Estimates, from a fitted model

Table. ML-estimated incompressibility [GPa].
Zn3I2O8 is 45.5
Ru0.15Rh0.85 is 269
NaLa5Ti2S5O7 is 87
CuBi2S4 is 46.5
AgSe is 40.8
Sn2Ce is 59
CuV2O4 is 178
Ti2AlTe is 94